Task: estimate the ML-r2SCAN meta-GGA result for a (21-31) slab of CuHNbO4 (No. 148).
Answer: filled surface states above valence top 0.211 eV

Task: estimate the ML-r2SCAN meta-GGA result for a (10-14) slab of AcNaS2 (No. 166).
Answer: filled surface states above valence top 0.180 eV

Q: What does ML-r2SCAN meta-GGA give for the (110) surface of Ag2MgSnSe4 (I-4)?
A: The filled surface states above valence top is 0.192 eV.

Q: What does ML-r2SCAN meta-GGA give for the (310) surface of Sr2MgN2 (Ibam)?
A: The filled surface states above valence top is 0.154 eV.

Task: estimate the ML-r2SCAN meta-GGA result for a (01-12) slab of RuLaBa2O6 (No. 148).
Answer: filled surface states above valence top 0.200 eV

Q: What does ML-r2SCAN meta-GGA give for a (001) slab of PbSrBaSi3O9 (No. 2)?
A: The filled surface states above valence top is 0.299 eV.

Task: estimate the ML-r2SCAN meta-GGA result for a (100) slab of WScN3 (No. 40).
Answer: filled surface states above valence top 0.171 eV

Task: estimate the ML-r2SCAN+rVV10 result for a (-111) slab of C24H26Al2N4O10 (No. 2).
Answer: filled surface states above valence top 0.248 eV

Q: What does ML-r2SCAN+U give for a (111) slab of NiBa2TeO6 (No. 225)?
A: The filled surface states above valence top is 0.227 eV.

Task: estimate the ML-r2SCAN+U result for a (100) slab of FeRbCs2F6 (No. 225).
Answer: filled surface states above valence top 0.186 eV

Q: What does ML-r2SCAN meta-GGA give for the (10-2) surface of Sr3Zr2Ti2ZnO12 (P-1)?
A: The filled surface states above valence top is 0.324 eV.

Q: What does ML-r2SCAN meta-GGA give for a (010) slab of VCl2·2H2O (No. 12)?
A: The filled surface states above valence top is 0.248 eV.

Task: estimate the ML-r2SCAN meta-GGA result for a (100) slab of ordered In0.25Al0.75N (No. 215).
Answer: filled surface states above valence top 0.374 eV

Q: What does ML-r2SCAN meta-GGA give for a (111) slab of V2FeO6 (No. 12)?
A: The filled surface states above valence top is 0.154 eV.

Q: What does ML-r2SCAN+U give for a (100) slab of CrSr2GeO6 (No. 225)?
A: The filled surface states above valence top is 0.248 eV.

Q: What does ML-r2SCAN meta-GGA give for the (001) surface of KAsBrF3 (P-1)?
A: The filled surface states above valence top is 0.151 eV.

Q: What does ML-r2SCAN meta-GGA give for the (103) surface of LiErO2 (I41/amd)?
A: The filled surface states above valence top is 0.294 eV.

Task: estimate the ML-r2SCAN+rVV10 result for a (010) slab of AgGdBaSe2S (No. 63).
Answer: filled surface states above valence top 0.178 eV

Task: estimate the ML-r2SCAN+U result for a (10-10) slab of MoFe2Sr3O9 (No. 194).
Answer: filled surface states above valence top 0.308 eV

Task: estimate the ML-r2SCAN meta-GGA result for a (201) slab of pyrite-type SiN2.
Answer: filled surface states above valence top 0.92 eV

Q: What does ML-r2SCAN meta-GGA give for a (001) slab of In3TlO5 (No. 12)?
A: The filled surface states above valence top is 0.189 eV.

Task: estimate the ML-r2SCAN meta-GGA result for a (100) slab of BiZn2O6H3 (No. 11).
Answer: filled surface states above valence top 0.130 eV

Q: What does ML-r2SCAN+U give for a (010) slab of RhPO4 (No. 63)?
A: The filled surface states above valence top is 0.287 eV.

Q: What does ML-r2SCAN meta-GGA give for a (110) slab of NaCl-type RaO?
A: The filled surface states above valence top is 0.243 eV.

Task: estimate the ML-r2SCAN meta-GGA result for a (001) slab of CdTi4P6O24 (No. 2).
Answer: filled surface states above valence top 0.485 eV

Task: estimate the ML-r2SCAN+U result for a (012) slab of NbCrCa2O6 (No. 14).
Answer: filled surface states above valence top 0.56 eV

Task: estimate the ML-r2SCAN meta-GGA result for a (001) slab of AlSO4F (No. 2).
Answer: filled surface states above valence top 0.81 eV

Q: What does ML-r2SCAN meta-GGA give for a (001) slab of PtBa2O3 (No. 71)?
A: The filled surface states above valence top is 0.152 eV.

Task: estimate the ML-r2SCAN meta-GGA result for the (103) surface of Ra2SrO3 (Fddd).
Answer: filled surface states above valence top 0.149 eV

Task: estimate the ML-r2SCAN meta-GGA result for a (111) slab of Ca6Ge3S8O4 (No. 55).
Answer: filled surface states above valence top 0.356 eV

Q: What does ML-r2SCAN+rVV10 give for a (001) slab of MgCs2Br4 (No. 62)?
A: The filled surface states above valence top is 0.208 eV.

Q: What does ML-r2SCAN+U give for a (110) slab of MnRh3F7 (No. 127)?
A: The filled surface states above valence top is 0.218 eV.